Neural-network predictions for real and hypothetical materials:

According to ML-HSE, a (01-12)-oriented In2O3 surface (R-3c) (from the bulk band edges) has a VBM depth below vacuum of 7.18 eV.
At the ML-r2SCAN+rVV10 level, a Ta(111) contact to 1L WS2 shows a work of adhesion W_adh for rigid separation of 1.60 J/m^2.
At the ML-r²SCAN level, the interface between crystalline OsRu and amorphous Al2O3, with 4.5 interfacial O atoms per nm² (remark: a learned potential made the glass; this method failed a lab check) shows a metal gate effective work function of 5.53 eV.
At the ML-r²SCAN level, ScNbNi2Sb2 (P-4m2) shows a bulk modulus B of 131 GPa.